Estimates, from a fitted model

Columns: ML-estimated band gap [electron volts]; ML-estimated energy of formation [eV atom⁻¹]; ML-estimated volume per atom [Å³]
CuIn0.91Ga0.09Se2 is 1.05, -0.52, 24
H2 O4 Se1 Zn1 is 4.81, -1.19, 11.2
BaHg0.27Zn0.73GeSe4 is 2.48, -1.06, 29
Ca1 Cr1 S6 Te1 (P-31c) is 1.25, -0.80, 22
Cu1.57Se4SnTl0.43Zn is 1.06, -0.48, 24
Al0.85Ga0.15As0.36Sb0.64 is 1.52, -0.37, 27
F1 Fe1 Se1 (P21/c) is 1.54, -1.35, 16.4
As2 Ge1 Se6 Tl2 is 1.32, -0.27, 27